Estimated by a model fitted to DFT

Task: estimate the surrogate HSE06 result for a complex of Al on the Si site and interstitial O in quartz (SiO2) (space group P3221) (remark: shallow levels aren't counted).
Answer: transition level above valence band (+1/0) 1.15 eV

Q: What does ML-estimated HSE06 give for C on O's site next to a vacancy of Zr in monoclinic ZrO2 (space group P21/c) (remark: shallow levels aren't counted)?
A: The -2/-6 thermodynamic level (from VBM) is 4.26 eV.

Task: estimate the estimated HSE result for a pair made of Re at the La position and interstitial vanadium in hexagonal La₂O₃ (space group P3̄m1, no. 164) (remark: shallow levels aren't counted).
Answer: ε(5+/4+) − Ev 2.42 eV

Task: estimate the ML-predicted HSE06 result for a nearest-neighbor pair of a Si atom occupying a Sn site and Sb replacing a Sn atom in rutile SnO2 (remark: shallow levels aren't counted).
Answer: (+2/+1) level measured from the valence band maximum 0.16 eV